Machine-learning estimates (not simulated directly).

We ran ML-DFT-r2SCAN on tetragonal Ca₄Sc (I4/mmm, no. 139) and found that its shear modulus is 11.8 GPa. We ran ML-DFT (LDA) on V9P6C2N3O5 (Imm2) and found that its shear modulus is 83 GPa. When α-CaGe₂ is calculated with ML-DFT-r2SCAN, the shear modulus is 37.5 GPa. When trigonal BaNi₆B₄ (P3̄m1, no. 164) is calculated with ML-DFT-r2SCAN, the shear modulus is 57 GPa.